Learned estimates of DFT results for real and hypothetical materials.

K<sub>6</sub>Cu<sub>3</sub>MoO<sub>8</sub> (P6<sub>3</sub>/m, No. 176)
functional: ML-hybrid DFT (HSE06)
refractive index: 1.76

NaCoHP<sub>2</sub>O<sub>7</sub> (Fm-3, No. 202), temp. 300 K
functional: ML-r²SCAN+U
lattice thermal diffusivity: 0.80 mm²/s

Ca<sub>3</sub>Ge<sub>2</sub>In<sub>4</sub> (C2/m, No. 12)
functional: ML-DFT (r2SCAN)
permittivity at 633 nm (ε2): 29.7

MgTi<sub>2</sub>Mn (Cmcm, No. 63)
functional: ML-DFT (r2SCAN)
size of the spin polarisation at Fermi level: 0.7 %

Sr<sub>8</sub>AlV<sub>3</sub>O<sub>16</sub> (C2/m, No. 12)
functional: ML-r²SCAN+U
lead of parallel spins over the best other order: -2 meV per magnetic atom

YScNb<sub>2</sub>O<sub>8</sub> (P-42m, No. 111)
functional: ML-DFT (r2SCAN)
volume: 11.9 Å³/atom

TlIn2S4 (Fd-3m)
functional: ML-DFT (r2SCAN)
absorption of a small sphere in water (700 to 1350 nm): 7.89 μm²/μm³

Cs<sub>2</sub>Sr<sub>2</sub>NbSbMo<sub>2</sub>O<sub>12</sub> (P4/nmm, No. 129)
functional: ML-DFT (r2SCAN)
largest atomic moment: 0.74 μB

Ba<sub>3</sub>Re<sub>2</sub>NCl<sub>10</sub> (I4/mmm, No. 139)
functional: ML-r²SCAN+rVV10
electron mass (in the ab plane): 15.9 m_e

IrSi (011) (Pnma) grown on TaSi<sub>2</sub> (10-10) (P6<sub>4</sub>22)
functional: ML-r²SCAN+rVV10
shortest distance across: 2.33 Å

Tb2V2O5P2 (I4/mmm)
functional: ML-DFT (r2SCAN)
vibrational free energy (298 K): 32 meV/atom

TiN (001)/Ti<sub>5</sub>Si<sub>3</sub> (10−10) interface
functional: ML-r²SCAN+rVV10
spacing: 2.02 Å

Y<sub>3</sub>Zr<sub>3</sub>NbAl<sub>8</sub> (R-3m, No. 166)
functional: ML-DFT (r2SCAN)
longitudinal sound speed: 6.22 km/s

CuBiIn<sub>2</sub> (Amm2, No. 38)
functional: ML-DFT (r2SCAN)
daylight through a 10 nm film: 15.1 %

Mg<sub>4</sub>Si<sub>6</sub>N<sub>12</sub>Pd (I-43m, No. 217), neutral Mg vacancy, Mg-rich regime
functional: ML-DFT (r2SCAN)
unrelaxed formation energy: 6.9 eV

Na<sub>2</sub>HfS<sub>3</sub> (Fddd, No. 70)
functional: ML-r²SCAN+rVV10 and r²SCAN
strongest infrared line's intensity: 649 km/mol